# Predictions of a model fitted to DFT for real and hypothetical materials (not first-principles results)

Calculations on a-Si₃₇Ga₇Se₅₆ with ML-r2SCAN+D3 (remark: a learned potential made the glass) yield a per-atom formation energy of -0.34 eV per atom.
With ML-r2SCAN, we obtain for CsLiO₃Pu (#82) a static dielectric constant of 14.0.
Calculations on MnTiO₃(10-14) on a ScPd₃(100) substrate with ML-r2SCAN+rVV10 (remark: this method failed a lab check) yield a work of separation (WoS) of 2.11 J/m^2.
With ML-HSE06 + SOC, we obtain for the ZnSe/InₓGa₁₋ₓAs (x = 0.625) heterojunction on a (001) InP substrate (remark: this method failed a lab check) a valence band lineup (first layer measured from the second layer) of -0.75 eV.
Calculations on P42/mnm TaO2(100) on I-42d AgGaSe2(110) with ML-r2SCAN+rVV10 (remark: this method failed a lab check) yield a work of separation (WoS) of 0.66 J/m^2.
With ML-r2SCAN+rVV10, averaged at 300 K, we obtain for Ca2GaP2BrO8 (P-1) a mean hole effective mass m_h* of 4.3 mₑ.
Calculations on Ag₄BaCaIn₂ (#166) with ML-r2SCAN yield a formation energy of -0.29 eV per atom.
With ML-r2SCAN on a learned potential's paths, we obtain for migration of the cadmium vacancy in ordered CdTe₀.₂₅S₀.₇₅ (#215) (ion charge: 2, path: the easiest) an E_mig of 0.77 eV.
With ML-r2SCAN+rVV10, we obtain for Ge₁₆H₁₄Rh₈S₂ (#14) a predicted E_gap of 0.00 eV.
Calculations on In0.4375Al0.1875Ga0.375P/Al0.8125Ga0.1875P on GaP(001) with ML-HSE06 + SOC (remark: this method failed a lab check) yield a conduction band lineup (second layer measured from the first layer) of -0.26 eV.
Calculations on the (012) surface of MoO₆Po₂ (#2) (from the bulk band edges) with ML-HSE06 yield an ionisation energy of 5.91 eV.
With ML-r2SCAN+rVV10, we obtain for the (01-12) surface of Br₂Pb₃Se₂ (#166) an ionisation energy of 5.48 eV.